Calculated results with some random noise added

Within approximate HSE06, As at a Si site next to a vacant Si site in 4H-SiC (remark: As_Si–v_Si(+1) can rearrange into a lower defect; As_Si–v_Si(0) can rearrange into a lower defect; As_Si–v_Si can rearrange into a lower defect) is found to have a location of ε(+1/0) above the valence band edge of 0.56 eV.
Within approximate HSE06, Ti in place of one Hf atom next to Zr in place of one Hf atom in o-HfO2 (Pca21) (remark: the host may rearrange around Ti_Hf(+2)) is found to have a binding energy of the pair in charge state +2 of 0.14 eV.